Estimates, from a fitted model

# ML-estimated Debye temperature [kelvins]; ML-estimated highest optical mode frequency [THz]
SrCdC, 279 18.7
MgTe7Tl4, 126 6.76
HfMg2, 283 7.99
ISbSe2, 142 6.79
Pb0.28Bi1.72Pd, 153 4.58
Cs2Si3Te7, 120 13.0
YMn2.06Zn12.23Al7.65In0.06 (space group Fd-3m, No. 227), 394 10.2
NiOP2, 422 20.5